Machine-learning estimates, not calculations

| formula | method | remark | work of separation [J/m^2] |
|---|---|---|---|
| Fm-3m Cu(110) on Pbam Y4C5(100) | ML-predicted r2SCAN+rVV10 | - | 1.96 |
| Pna21 MgSiN2(100) on R-3m CaCN2(11-20) | ML-predicted r2SCAN+rVV10 | - | 1.27 |
| NbB2(0001) on top of MoB(001) | ML-predicted r2SCAN+rVV10 | - | 5.74 |
| HoS(100) on top of Ti2GaN(0001) | ML-predicted r2SCAN+rVV10 | - | 2.35 |
| Fm-3m BaSe(100) on Fm-3m PbTe(110) | ML-predicted r2SCAN+rVV10 | - | 0.44 |
| CaF2(110) on top of CdP2(110) | ML-predicted r2SCAN+rVV10 | - | 0.53 |
| La2TiO5(001) on top of GaSb(110) | ML-predicted r2SCAN+rVV10 | - | 0.77 |
| CoSi2(111) on top of HoRh(111) | ML-predicted r2SCAN+rVV10 | - | 3.86 |
| Bi12GeO20(100) on top of BaHBr(001) | ML-predicted r2SCAN+rVV10 | - | 0.39 |
| Pm-3m ScPd3(100) on P6/mmm VB2(10-12) | ML-predicted r2SCAN+rVV10 | - | 3.81 |
| bcc W(111) on top of Sm2O2S(0001) | ML-predicted r2SCAN+rVV10 | this method failed a lab check: work of separation | 2.3 |
| ZnGa2O4(100) on top of NdSe2(100) | ML-predicted r2SCAN+rVV10 | - | 1.57 |
| hexagonal BN(0001) on top of CdTe(111)A | ML-predicted r2SCAN+rVV10 | - | 0.3 |
| Ir(111) on top of Cs2S(100) | ML-predicted r2SCAN+rVV10 | this method failed a lab check: work of separation | 0.77 |
| Hf(0001) on top of PtGe2(110) | ML-predicted r2SCAN+rVV10 | - | 3.41 |
| AuZn(100) on top of LiZn(100) | ML-predicted r2SCAN+rVV10 | - | 2.81 |